- Ag(100)–GaSe monolayer interface: ML-r2SCAN+rVV10 unrelaxed work of separation 0.52 J/m²
- amorphous Sc0.8Y0.2O1.5 gate dielectric on InGaSb2: ML-r2SCAN with hybrid band edges (remark: a learned potential made the glass; this method failed a lab check) electron barrier 2.91 eV
- Co2Ni5(0 0 1) slab [#12]: ML-r2SCAN+D4 work function 4.63 eV
- PbGeO4 [#82]: ML-HSE06 hybrid DFT estimated band gap 3.11 eV